orthorhombic Ti$_{6}$Ga$_{6}$Ge$_{2}$AuC$_{4}$ in Cmmm, #65 / ML-r2SCAN, quasi-harmonic to first order / direction-averaged linear expansion coefficient α$_{L}$(300 K) computed with the r2SCAN functional 10.4 ×10⁻⁶ K⁻¹
orthorhombic Ba$_{2}$YCu$_{3}$O$_{7}$ (yttrium barium copper oxide) in Pmmm, #47 / ML-r2SCAN, quasi-harmonic to first order / direction-averaged linear expansion coefficient α$_{L}$(300 K) computed with the r2SCAN functional 14.0 ×10⁻⁶ K⁻¹